Task: estimate the ML-r²SCAN with HSE06 band edges result for F on S's site in La2ZnS4 (P21/m) (in the growth that favours it most) (remark: further charges may be stable).
Answer: formation energy with Fermi level in mid gap 0.38 eV

Task: estimate the ML-r²SCAN result for FeCuHgPdPtAu (Pm, no. 6).
Answer: plasma frequency 5.12 eV

Task: estimate the ML-r²SCAN result for a solid solution of arsenic in tungsten at a temperature of 700 K.
Answer: free energy of segregation to grain boundaries -1.85 eV

Q: What does ML-r²SCAN with HSE06 band edges give for the MgEr/Ge(111) interface (remark: this method failed a lab check; 4f levels left out)?
A: The electron barrier is 0.41 eV.

Q: What does ML-r²SCAN+rVV10 give for 1L MoSSe (Se side down) contacted by Pb(111)?
A: The unrelaxed work of separation is 0.42 J/m².

Q: What does ML-HSE06 + spin-orbit coupling give for Si0.625Ge0.375/In0.1875Al0.8125As on Si0.625Ge0.375(110) (remark: this method failed a lab check)?
A: The hole barrier from the first layer into the second is 0.30 eV.

Q: What does ML-r²SCAN+U give for Mg2NiPtO6 (Fm-3)?
A: The bulk modulus is 171 GPa.

Q: What does ML-HSE give for a Mn substitutional on Ti (MnTi) in TiO2 (Pbcn, no. 60) (remark: further charges may be stable)?
A: The transition level above valence band (0/-1) is 2.46 eV.

Q: What does ML-r²SCAN give for Mn3Zr (Amm2)?
A: The predicted band gap is 0.00 eV.

Task: estimate the ML-r²SCAN result for amorphous Fe–Ni–P (54 at.% Fe, 20 at.% Ni and 26 at.% P) (remark: a learned potential made the glass).
Answer: density 7.18 g/cm³

Q: What does ML-r²SCAN give for a neutral Au vacancy in BaAu3Si3 (Pmmn) (Au-rich)?
A: The formation energy is 1.12 eV.

Task: estimate the ML-r²SCAN result for the (111) surface of Sc2HfIr9 (Fd-3m).
Answer: surface energy 2.45 J/m²

Q: What does ML-HSE06 on a learned potential's paths give for diffusion of interstitial Na in Na2Te3 (Cmc21, no. 36) (ion charge: 1, path: the easiest)?
A: The migration barrier is 0.19 eV.

Q: What does ML-r²SCAN+rVV10 with HSE06 band edges give for SnO2(100) (rutile structure) covered by CuAu(101)?
A: The electron barrier is -0.32 eV.

Q: What does ML-r²SCAN+rVV10 give for Nb2Te9Mo4Se2S (P21/m, no. 11)?
A: The predicted band gap is 0.09 eV.

Task: estimate the ML-r²SCAN result for SiO2/HfO2 (amorphous, oxide dipole layer with Lu/B = 75/25) (remark: a learned potential made the glass; this method failed a lab check; the HfO2 is largely crystalline).
Answer: threshold shift -0.204 V